Neither calculated nor measured, every value below is a machine-learned model's estimate of what the named method would find. Some random noise has been added.

For a system consisting of the F interstitial at the interface between a-HfO2 and Ge(001) (remark: an idealized interface; a learned potential made the glass), the estimated DFT (r2SCAN) segregation energy (final minus initial energy as the dopant leaves the semiconductor interior for the best interface site) is about -1.4 eV.
Within the estimated DFT (r2SCAN) approximation, the segregation energy (dopant energy at the best interface site minus that inside the semiconductor) for the PdGe/Ge(111) heterointerface hosting an extra Ru atom between lattice sites (remark: an idealized interface) takes the value about -2.5 eV.
We consider the Ni_i defect in the interfacial region of Mo3Ge/Si(111) (remark: an idealized interface), for which the estimated DFT (r2SCAN) interface segregation energy is -1.7 eV.
The segregation energy (best interface site versus semiconductor bulk, negative values favour pile-up) that estimated DFT (r2SCAN) assigns to C at a site normally held by Ge placed at the W-on-Ge(110) interface (remark: an idealized interface) is about -1.4 eV.
If you need the segregation energy (final minus initial energy as the dopant leaves the semiconductor interior for the best interface site) for the TiAl3/Ge(111) interface with Ga occupying one Ge site (remark: an idealized interface), estimated DFT (r2SCAN) gives about -0.7 eV.
For reference, the estimated DFT (r2SCAN) interfacial segregation energy (energy at the preferred interface site, taking the semiconductor interior as zero) for C on the Si sublattice placed at the Pt (fcc)-on-SiGe(110) interface (remark: an idealized interface) is about -0.4 eV.
We report the estimated DFT (r2SCAN) interface segregation energy (lowest-energy interface site minus semiconductor bulk site) for a substitutional Zn atom at the boundary between Si(001) and a film of a-Ta0.9Nb0.1O2.5 (remark: an idealized interface; a learned potential made the glass) as 0.15 eV.
In the case of the TiCu2Al (relaxed from COD 1541231)/Ge(111) interface with an extra Ag atom between lattice sites (remark: an idealized interface), the bulk-to-interface transfer energy (dopant energy at the best interface site minus that in the semiconductor) from estimated DFT (r2SCAN) is -1.6 eV.
If you need the dopant segregation energy for Si substituting for Ge sitting between the In (body-centred tetragonal) film and the Ge(001) surface (remark: an idealized interface), estimated DFT (r2SCAN) gives -0.2 eV.
With the estimated DFT (r2SCAN) functional, the interfacial segregation energy for the Au interstitial at the interface of Mo3Ga on Si(110) (remark: an idealized interface) works out to -2.1 eV.
For a system consisting of an interstitial Al atom at the a-HfO2/Si3Ge(001) interface (remark: an idealized interface; a learned potential made the glass), the estimated DFT (r2SCAN) segregation energy per dopant atom is -3.8 eV.
The value we adopt for the estimated DFT (r2SCAN) segregation energy per dopant atom of PtSn on Si(110) with a single C atom replacing Si at the interface (remark: an idealized interface) is -0.7 eV.
